These calculated values have been blurred a little, so none is exact

Diffusion of interstitial Fe in bixbyite Sc₂O₃ (+1 charge state, unpaired electrons: 3) was studied in approximate r²SCAN, where its E_mig for 3D diffusion equals 1.75 eV.
B on N's site next to Si on B's site in h-BN (P63/mmc) was studied in approximate HSE, where its binding energy ((B_N-Si_B)[-1] from B_N[-1] + Si_B[0], energy released on pairing) equals 2.13 eV.